# Learned estimates of DFT results for real and hypothetical materials (not calculations)

With ML-r²SCAN+rVV10, we obtain for a-Ta₀.₇₂Ga₀.₁₉Ba₀.₀₉O₂.₁₇₅ (remark: a learned potential made the glass) a density of 7.02 g/cm³.
With ML-r²SCAN+rVV10, we obtain for a-Ge₀.₇Al₀.₂₅Hf₀.₀₅O₁.₈₇₅ (remark: a learned potential made the glass) a density of 3.98 g/cm³.
With ML-r²SCAN, we obtain for Co₀.₅Ca₀.₂Zr₀.₁₆B₀.₁₄ metallic glass (remark: a learned potential made the glass) a density of 5.40 g/cm³.
Calculations on amorphous Si₀.₆₆B₀.₂P₀.₁₄Ox with ML-r²SCAN+rVV10 (remark: a learned potential made the glass) yield a density of 2.18 g/cm³.
Calculations on a-Si₀.₅₆Al₀.₂₁Ge₀.₁₅Ca₀.₀₈O₁.₈₁₅ with ML-r²SCAN+rVV10 (remark: a learned potential made the glass) yield a density of 2.68 g/cm³.
With ML-r²SCAN+rVV10, we obtain for amorphous hafnium silicon strontium oxynitride (Si/(Hf+Si+Sr) = 0.35, Sr/(Hf+Si+Sr) = 0.11, N/(N+O) = 0.18) (remark: a learned potential made the glass) a density of 6.59 g/cm³.
With ML-r²SCAN, we obtain for Y₀.₆₇Ni₀.₁₅Co₀.₀₉Ti₀.₀₉ metallic glass (remark: a learned potential made the glass) a density of 5.05 g/cm³.
Calculations on amorphous Sb44Se36Te20 with ML-r²SCAN+rVV10 (remark: a learned potential made the glass) yield a density of 5.52 g/cm³.
With ML-r²SCAN, we obtain for Fe₀.₇₉Nb₀.₀₆P₀.₁₅ metallic glass (remark: a learned potential made the glass) a density of 7.35 g/cm³.
Calculations on amorphous Zn57Sb25Sc18 oxide with ML-r²SCAN+rVV10 (remark: a learned potential made the glass) yield a density of 5.50 g/cm³.
With ML-r²SCAN+rVV10, we obtain for amorphous Si11Ge14Te75 (remark: a learned potential made the glass) a density of 5.12 g/cm³.
With ML-r²SCAN, we obtain for Ni₀.₈₅Ta₀.₀₆P₀.₀₉ metallic glass (remark: a learned potential made the glass) a density of 9.55 g/cm³.
Calculations on amorphous Al₀.₇₁Ta₀.₁₈Y₀.₁₁Ox with ML-r²SCAN+rVV10 (remark: a learned potential made the glass) yield a density of 4.70 g/cm³.
With ML-r²SCAN, we obtain for Fe₀.₆₉Zr₀.₀₅Si₀.₁₇B₀.₀₉ metallic glass (remark: a learned potential made the glass) a density of 6.87 g/cm³.
Calculations on amorphous Al77Sb12P11 oxide with ML-r²SCAN+rVV10 (remark: a learned potential made the glass) yield a density of 3.60 g/cm³.
Calculations on amorphous Si39Ge22Te39 with ML-r²SCAN+rVV10 (remark: a learned potential made the glass) yield a density of 4.43 g/cm³.
With ML-r²SCAN+rVV10, we obtain for amorphous Pb₀.₃₈Nb₀.₃₆Ba₀.₂₆Ox (remark: a learned potential made the glass) a density of 6.22 g/cm³.
With ML-r²SCAN+rVV10, we obtain for amorphous Ta oxynitride with 45% N (remark: a learned potential made the glass) a density of 8.88 g/cm³.
With ML-r²SCAN+rVV10, we obtain for amorphous Ge17Sb14Te35Se34 (remark: a learned potential made the glass) a density of 5.09 g/cm³.
Calculations on a-B₀.₁₈Se₀.₁₆S₀.₆₆ with ML-r²SCAN+rVV10 (remark: a learned potential made the glass) yield a density of 2.37 g/cm³.
Calculations on a-B₀.₈La₀.₂O₁.₅ with ML-r²SCAN+rVV10 (remark: a learned potential made the glass) yield a density of 3.33 g/cm³.
With ML-r²SCAN, we obtain for Ti₀.₆₁Ca₀.₃₅B₀.₀₄ metallic glass (remark: a learned potential made the glass) a density of 2.85 g/cm³.
Calculations on a-Zn₀.₅₄W₀.₃₂Si₀.₁₄O₁.₇₈ with ML-r²SCAN+rVV10 (remark: a learned potential made the glass) yield a density of 5.45 g/cm³.
Calculations on a-Si₀.₄₇Te₀.₃₄La₀.₁₉O₁.₉₀₅ with ML-r²SCAN+rVV10 (remark: a learned potential made the glass) yield a density of 4.34 g/cm³.